compound & symmetry & functional & bare plasma frequency ωpl [eV] \\
\hline
MgAg9Pt2 & P4/mmm & ML-r²SCAN & 6.40 \\
Ti9N7 & P-1 & ML-r2SCAN+rVV10 & 3.01 \\
Mn3SiSnGe2Rh4 & F-43m & ML-r²SCAN & 4.31 \\
V2MnRh6 & Fmmm & ML-r²SCAN & 3.71 \\
TaNb2Sb & I-42d & ML-r²SCAN & 1.80 \\
Y3InS2 & P63/mmc & ML-r²SCAN & 2.98 \\
Y5Ru4Sn & P4/mmm & ML-r²SCAN & 4.92 \\
Sr3Ir4Pb13 & Pm-3n & ML-r²SCAN & 2.28 \\
Hf2TaAl & Cmcm & ML-r²SCAN & 3.41 \\
La4RhGa3 & P4/mmm & ML-r²SCAN & 3.42 \\
Ba2Pd4AlZn & P-3m1 & ML-r²SCAN & 4.66 \\
ZrNi7Pd4Au6 & P63mc & ML-r²SCAN & 3.14 \\
Ce2YAs3 & I4/mmm & ML-r²SCAN & 1.82 \\
MgCu5Sn3 & I4/mmm & ML-r²SCAN & 6.22 \\
SrYPt2As2 & P-3m1 & ML-r²SCAN & 4.09 \\
Ca3Al2ZrO9 & P-3m1 & ML-r²SCAN & 1.80 \\